Wherever a method is named below, the value is a machine-learned estimate of what it would give, not a calculation or measurement. Some random noise has been added.

Within ML-predicted HSE06 hybrid DFT, the binding energy Eb for neutral defects (energy cost of separating the pair) for the Zr-Mn pair (Zr_{Ge}–Mn_{i}) in quartz-type germanium oxide comes to 1.4 eV.
The ML-predicted r2SCAN meta-GGA value of the dopant segregation energy for a single Li interstitial in the interfacial region of Pt2Si/Si(111) (remark: an idealized interface) is -0.89 eV.
For N on As's site next to Zr on Ga's site in zinc-blende GaAs (F-43m), the Eb (energy released on pairing) for neutral pair from neutral constituents at the ML-predicted HSE06 hybrid DFT level of theory is about 1.6 eV.
Going by ML-predicted HSE06 hybrid DFT, the binding energy (positive if they attract) (between neutral defects) for an Ag_i-Ni_B pair in zincblende boron nitride should be about 2.25 eV.
Note that the ML-predicted HSE06 hybrid DFT binding energy (positive if they attract) (between neutral defects) for the complex formed by carbon substituting for zirconium and germanium substituting for zirconium (C(Zr)–Ge(Zr)) in baddeleyite (ZrO2) is 0.26 eV.
